Properties predicted by machine learning for possibly hypothetical materials:

At the ML-r2SCAN with HSE06 band edges level, Ta₂B on AlN(0001̄) (remark: this method failed a lab check) shows an n-type Schottky barrier of 1.93 eV. According to ML-r2SCAN with HSE06 band edges, VCoSi on H-terminated diamond(001) (remark: this method failed a lab check) has an n-type Schottky barrier of 4.91 eV.